Surrogate-model predictions

formula, theory, remark, result
Nb4AlC3 (0001) deposited on ZrH2 (101), ML-estimated r2SCAN+rVV10, -, work of separation (WoS) 2.99 J m-2
Pm-3m PrHg(111) on Pm-3m SmRh(111), ML-estimated r2SCAN+rVV10, -, work of separation (WoS) 2.68 J m-2
Ce(001) on O-ended PtCoO2(0001) (delafossite structure), ML-estimated r2SCAN+rVV10, "this method has passed no lab check, and failed one on pairs that react", interfacial cleavage energy 5.24 J m-2
Sn (110) deposited on Ir2Si (010), ML-estimated r2SCAN+rVV10, -, work of separation (WoS) 2.65 J m-2
Os (0001) deposited on HfO2 (001) (tetragonal zirconia type), ML-estimated r2SCAN+rVV10, this method failed a lab check: a work of adhesion's change between two substrates, interfacial cleavage energy 1.57 J m-2
Ti2O (10-10) deposited on ε-GaSe (0001), ML-estimated r2SCAN+rVV10, this method failed a lab check: work of separation, work of separation (WoS) 2.1 J m-2
Cu (110) deposited on Th2N2Te (103), ML-estimated r2SCAN+rVV10, this method failed a lab check: work of separation, work of separation (WoS) 1.56 J m-2
PtSn (10-11) deposited on BiSe2 (10-1), ML-estimated r2SCAN+rVV10, this method failed a lab check: work of separation, work of separation (WoS) 1.42 J m-2
Sr3BiN (110) deposited on ZnGeN2 (010), ML-estimated r2SCAN+rVV10, -, work of separation (WoS) 1.36 J m-2
AlInN2 (110) [wurtzite (10-10)] deposited on NiF2 (101), ML-estimated r2SCAN+rVV10, -, work of separation (WoS) 1.04 J m-2
WSi2 (101) deposited on ThSe (100), ML-estimated r2SCAN+rVV10, -, work of separation (WoS) 2.44 J m-2
Pnma TiSi(210) on Fm-3m KCl(100), ML-estimated r2SCAN+rVV10, this method failed a lab check: work of separation, work of separation (WoS) 0.36 J m-2
ScAl3 (110) deposited on YGe3 (010), ML-estimated r2SCAN+rVV10, -, work of separation (WoS) 2.65 J m-2
Ir(111) on Mo2N(100) (anti-anatase structure), ML-estimated r2SCAN+rVV10, "this method has passed no lab check, and failed one on pairs that react", interfacial cleavage energy 4.23 J m-2
Zr (0001) deposited on MgPd (100), ML-estimated r2SCAN+rVV10, -, work of separation (WoS) 3.84 J m-2
Tc (0001) deposited on TbMg (110), ML-estimated r2SCAN+rVV10, -, work of separation (WoS) 3.22 J m-2
Y5Ge3 (10-10) deposited on PtCoO2 (01-12), ML-estimated r2SCAN+rVV10, -, work of separation (WoS) 3.45 J m-2
P4/mmm MnIr(112) on P63/mmc Tc(10-11), ML-estimated r2SCAN+rVV10, -, work of separation (WoS) 4.85 J m-2
trigonal La2O3 (01-11) deposited on rhombohedral InSe (0001), ML-estimated r2SCAN+rVV10, -, work of separation (WoS) 0.39 J m-2
PbBr2 (101) deposited on P (010), ML-estimated r2SCAN+rVV10, -, work of separation (WoS) 0.23 J m-2
Cu (110) deposited on Pt (100), ML-estimated r2SCAN+rVV10, -, work of separation (WoS) 3.88 J m-2
CdP2 (100) deposited on GdAlO3 (100), ML-estimated r2SCAN+rVV10, -, work of separation (WoS) 0.92 J m-2
Pt2Si (101) deposited on Ru (0001), ML-estimated r2SCAN+rVV10, -, work of separation (WoS) 3.49 J m-2
P63/mcm Ti5Si3(10-11) on Pm-3m VRh3(110), ML-estimated r2SCAN+rVV10, -, work of separation (WoS) 5.06 J m-2